Output of a DFT surrogate for known or invented materials (not simulated directly):

According to ML-r2SCAN meta-GGA, amorphous Ta38Sc32Hf30 oxide (remark: a learned potential made the glass) has an ε(0) of 19.6.
According to ML-r2SCAN meta-GGA, Be13SnTe14 (P3m1) has an ε∞ (r2SCAN) of 7.79.
According to ML-r2SCAN+rVV10 with HSE06 band edges, P-4m2 Si3Ge(112) [diamond structure (110)] on Pa-3 ZnSe2(110) has a valence band offset Ev(film) − Ev(substrate) of 0.41 eV.
At the ML model of a dielectric-dependent hybrid+SOC level, the BaₓPb₁₋ₓHfO₃ (x = 0.5)/LaScO₃ heterojunction, strained to NdScO₃ (001) (remark: this method failed a lab check) shows a conduction band offset Ec(second layer) − Ec(first layer) of 1.68 eV.
At the ML-r2SCAN+rVV10 level, amorphous Ga–Sn–Se (39 at.% Ga, 4 at.% Sn and 57 at.% Se) (remark: a learned potential made the glass) shows a mass density (ρ) of 4.88 g/cm3.
At the ML-HSE06 hybrid DFT level, HN₅Si₃Zn (P2₁, #4) shows an estimated Eg of 5.43 eV.
At the ML-r2SCAN meta-GGA level, zinc dioxide (ZnO₂) (Pna2₁, #33) (T/K = 300) shows a κL (isotopically pure) of 7.8 W m⁻¹ K⁻¹.
According to ML-r2SCAN meta-GGA, CuSe₂Y (P3m1, #156) has an effective mass of electrons of 0.72 mₑ.